Machine-learning estimates, not calculations

Lu on Hf's site next to Si on O's site in monoclinic HfO2 was studied in surrogate HSE06, where its complex binding energy with E_F at mid-gap equals 1.01 eV.
Magnesium at an aluminum site beside carbon at an oxygen site in theta-Al2O3 in C2/m was studied in ML-estimated HSE06, where its pair binding energy for a Fermi level at mid-gap equals -0.26 eV.
Within ML-predicted HSE06, the C_O-O_i complex in beta-Ga2O3 is found to have a binding energy when E_F lies at the host's own trapped hole's level of 1.03 eV.
Within surrogate HSE06, K on Si's site next to S on O's site in alpha-quartz SiO2 is found to have a binding energy (positive if they attract) (K_Si(-2) + S_O(0) → K_Si–S_O(-2)) of 2.24 eV.
A nearest-neighbor pair of a Sn atom occupying a Si site and Ca in place of one Si atom in diamond cubic Si in Fd-3m was studied in ML-estimated HSE06, where its binding energy for E_F pinned at the conduction band's bottom equals -0.16 eV.
A vacancy on the N site paired with a Ga_i interstitial in wurtzite GaN in P63mc was studied in estimated HSE06, where its binding energy evaluated at the valence band's top equals -0.69 eV.
Within ML-estimated HSE06, a complex of tellurium on the germanium site and interstitial manganese in alpha-Ge is found to have a binding energy (positive if they attract) (Te_Ge(+2) + Mn_i(0) → Te_Ge–Mn_i(+2)) of 0.16 eV.
Ge on Si's site next to S on C's site in β-SiC was studied in estimated HSE06, where its binding energy (Fermi level at mid-gap) equals -0.09 eV.